ML estimates for real and hypothetical materials.

1. MoTc in contact with HfO2: ML-r2SCAN meta-GGA (remark: a learned potential made the glass) rigid work of separation 2.7 J/m²
2. trigonal Zr2GeO6 [P321], absolute temperature 300 K: ML-r2SCAN meta-GGA isotopically pure κph 5 W/m·K
3. ZrNi2Ga deposited on Ge(001): ML-r2SCAN with HSE06 band edges (remark: this method failed a lab check) n-type barrier height 0.4 eV
4. monoclinic PdPtIn [P21]: ML-r2SCAN+rVV10 G 44 GPa
5. Pd with Se in solid solution (700 K): ML-r2SCAN meta-GGA GB segregation free energy -0.7 eV
6. monolayer Bi2Te3 on Os(10-10): ML-r2SCAN+rVV10 with HSE06 band edges (remark: this method failed a lab check) n-type barrier height -0.5 eV
7. Ti2Ga deposited on c-BN(001): ML-r2SCAN with HSE06 band edges (remark: this method failed a lab check) n-type barrier height 2.9 eV
8. Fm-3m CaO(100) with a P63/mmc MoS2(0001) overlayer, lattice match 2: ML-r2SCAN+rVV10 with HSE06 band edges valence band offset (MoS2 relative to CaO) 0.0 eV
9. orthorhombic KLuTi2O6 (100) [Pmc21]: ML-r2SCAN meta-GGA E_vac − E_VBM 4.5 eV
10. bilayer AlGeSe: ML-r2SCAN+rVV10 (remark: this method failed a lab check) work of separation W_sep 0.24 J/m²
11. tetragonal MgInN [P4/nmm]: ML-r2SCAN meta-GGA (remark: without LO-TO splitting) ω_max(Γ) 600 1/cm
12. monoclinic Cs3VO3Se [P21/m], hydrogen interstitial (H_{i}), at the allowed chemical potentials that minimize its formation energy: ML-r2SCAN with HSE06 band edges (remark: further charges may be stable) defect formation energy E^f for a mid-gap Fermi level 1.0 eV
13. crystalline SbNb on amorphous Al2O3 with 2 O/nm² between them: ML-r2SCAN meta-GGA (remark: a learned potential made the glass) rigid work of separation 1.4 J/m²
14. orthorhombic MgGeN2 [Pna21]: ML-r2SCAN meta-GGA CBM effective mass 0.27 mₑ
15. amorphous SiO2/HfO2 with a mixed-oxide dipole layer (75% Ta, 25% W): ML-r2SCAN meta-GGA (remark: a learned potential made the glass; this method failed a lab check; the HfO2 is largely crystalline) Vth change -0.23 V
16. melt-quenched amorphous Ti0.5Si0.36Y0.14O0.96N0.64: an ML model of a learned potential ρ 4.0 g/cm³
17. monoclinic CaSe2F10 [C2/c], fluorine interstitial (F_{i}), at the allowed chemical potentials that minimize its formation energy: ML-r2SCAN+rVV10 with HSE06 band edges (remark: further charges may be stable) defect formation energy E^f for a mid-gap Fermi level 0.5 eV
18. Pb3Nb in contact with SiO2: ML-r2SCAN meta-GGA (remark: a learned potential made the glass) rigid work of separation 0.0 J/m²
19. SrMoO4(001)/Au(111) interface: ML-r2SCAN+rVV10 (remark: this method failed a lab check) W_sep 0.5 J/m²
20. monoclinic ordered MgTe0.2Se0.6S0.2 [P21], neutral selenium monovacancy (VSe), under selenium-rich conditions: ML-r2SCAN meta-GGA defect formation energy 4.5 eV
21. trigonal Cs2LiGaH6 [P-3m1]: ML-r2SCAN meta-GGA CBM effective mass 0.5 mₑ
22. Ca4Lu4S5O5 [Cm]: ML-HSE06 hybrid DFT predicted energy band gap 3.7 eV
23. trigonal Na3MgAs [P-3m1]: ML-r2SCAN meta-GGA G 8 GPa
24. TiIrSe4 [C2/m]: ML-r2SCAN+rVV10 plasma energy 2.6 eV